Estimates for ideal, clean interfaces

{"formula": "CoSi₂(111)/RbPrSe₂(0001) interface", "xc": "ML-predicted r2SCAN+rVV10", "remark": "this method failed a lab check: work of separation", "interface separation energy [J m-2]": 0.42}
{"formula": "WS₂(0001)/K₂Se(111) interface", "xc": "ML-predicted r2SCAN+rVV10", "interface separation energy [J m-2]": 0.25}
{"formula": "RbCl(100)/ZnGeP₂(110) interface", "xc": "ML-predicted r2SCAN+rVV10", "interface separation energy [J m-2]": 0.25}
{"formula": "Ta(100)/AlInP₂(100) [zincblende (110)] interface", "xc": "ML-predicted r2SCAN+rVV10", "remark": "this method failed a lab check: work of separation", "interface separation energy [J m-2]": 3.45}
{"formula": "P63/mmc Pm(0001) on P-3m1 PtTe2(0001)", "xc": "ML-predicted r2SCAN+rVV10", "interface separation energy [J m-2]": 2.05}
{"formula": "LaMg(110)/BaCu₂O₂(001) interface", "xc": "ML-predicted r2SCAN+rVV10", "remark": "this method failed a lab check: work of separation", "interface separation energy [J m-2]": 2.1}
{"formula": "Al(111)/Co₂FeGa(111) interface", "xc": "ML-predicted r2SCAN+rVV10", "interface separation energy [J m-2]": 4.23}
{"formula": "Fd-3m LiGa(100) on Pnnm RuSb2(010)", "xc": "ML-predicted r2SCAN+rVV10", "remark": "this method failed a lab check: work of separation", "interface separation energy [J m-2]": 1.53}
{"formula": "Fm-3m Fe3Al(100) on P4/mmm CoPt(001)", "xc": "ML-predicted r2SCAN+rVV10", "interface separation energy [J m-2]": 4.95}
{"formula": "NdCd(110)/NaErS₂(101̄4) interface", "xc": "ML-predicted r2SCAN+rVV10", "remark": "this method failed a lab check: work of separation", "interface separation energy [J m-2]": 1.24}
{"formula": "CoSi₂(111)/Ca₂Si(001) interface", "xc": "ML-predicted r2SCAN+rVV10", "remark": "this method failed a lab check: work of separation", "interface separation energy [J m-2]": 1.82}
{"formula": "Sb₂TeSe₂(0001)/BAsO₄(100) interface", "xc": "ML-predicted r2SCAN+rVV10", "interface separation energy [J m-2]": 0.19}
{"formula": "TmAu(111)/WC(112̄0) interface", "xc": "ML-predicted r2SCAN+rVV10", "interface separation energy [J m-2]": 3.42}
{"formula": "Gd₂BiO₂(001)/Nb₆C₅(021) interface", "xc": "ML-predicted r2SCAN+rVV10", "interface separation energy [J m-2]": 2.76}
{"formula": "TiSi₂(021) (Cmcm)/HfTe₅(010) interface", "xc": "ML-predicted r2SCAN+rVV10", "interface separation energy [J m-2]": 0.6}
{"formula": "CaO₂(001)/Ca₂SiO₄(100) interface", "xc": "ML-predicted r2SCAN+rVV10", "interface separation energy [J m-2]": 0.69}
{"formula": "TiSe(101̄0)/HoTe(100) interface", "xc": "ML-predicted r2SCAN+rVV10", "interface separation energy [J m-2]": 0.77}
{"formula": "Cu₂WS₄(001)/LuN(100) interface", "xc": "ML-predicted r2SCAN+rVV10", "interface separation energy [J m-2]": 0.6}
{"formula": "Cc Cu2SiSe3(010) on I-42d ZnGeP2(110)", "xc": "ML-predicted r2SCAN+rVV10", "interface separation energy [J m-2]": 1.63}
{"formula": "Pa-3 PdSb2(111) on P6/mmm ScB2(0001)", "xc": "ML-predicted r2SCAN+rVV10", "interface separation energy [J m-2]": 2.95}
{"formula": "WSe₂(0001)/NaTmS₂(101̄4) interface", "xc": "ML-predicted r2SCAN+rVV10", "interface separation energy [J m-2]": 0.33}
{"formula": "Pm-3m BaNbO3(100) on Pm-3m SrTl(100)", "xc": "ML-predicted r2SCAN+rVV10", "interface separation energy [J m-2]": 2.29}
{"formula": "Ta₂Ni(211)/BiTaO₄(010) interface", "xc": "ML-predicted r2SCAN+rVV10", "remark": "this method failed a lab check: work of separation", "interface separation energy [J m-2]": 2.15}
{"formula": "FeNi(101)/ThSiO₄(110) interface", "xc": "ML-predicted r2SCAN+rVV10", "remark": "this method failed a lab check: work of separation", "interface separation energy [J m-2]": 1.23}
{"formula": "Ca(100)/CuAl(001) interface", "xc": "ML-predicted r2SCAN+rVV10", "interface separation energy [J m-2]": 2.29}
{"formula": "Mo₂GaC(0001)/YPO₄(100) interface", "xc": "ML-predicted r2SCAN+rVV10", "remark": "this method failed a lab check: work of separation", "interface separation energy [J m-2]": 1.2}
{"formula": "Ce(111) on top of corundum-type Ga₂O₃(0001)", "xc": "ML-predicted r2SCAN+rVV10", "remark": "this method failed a lab check: a work of adhesion's change between two substrates", "work of interfacial separation per unit area [J m-2]": 2.48}
{"formula": "Fe₃Si(100)/Sm₂O₂Se(011̄1) interface", "xc": "ML-predicted r2SCAN+rVV10", "remark": "this method failed a lab check: work of separation", "interface separation energy [J m-2]": 2.01}
{"formula": "Zr(0001)/Y₃TaO₇(110) interface", "xc": "ML-predicted r2SCAN+rVV10", "remark": "this method failed a lab check: work of separation", "interface separation energy [J m-2]": 2.32}
{"formula": "V(110) on B-ended TaB2(0001) (aluminium diboride structure)", "xc": "ML-predicted r2SCAN+rVV10", "remark": "this method has passed no lab check, and failed one on pairs that react", "work of interfacial separation per unit area [J m-2]": 5.68}
{"formula": "Fm-3m Co2MnSi(111) on P213 PtAl(111)", "xc": "ML-predicted r2SCAN+rVV10", "interface separation energy [J m-2]": 4.55}
{"formula": "Nb₅B₆(010)/Mo(110) interface", "xc": "ML-predicted r2SCAN+rVV10", "interface separation energy [J m-2]": 4.84}